# Output of a DFT surrogate for known or invented materials

When the phosphorus pentafluoride (11-22) surface (P63/mmc, No. 194) is calculated with ML-r²SCAN+rVV10, the surface energy is 0.10 J/m².

We ran ML-r²SCAN+D4 on the C6S3N6 (12-31) surface (P63/m, No. 176) and found that its surface energy is 0.12 J/m².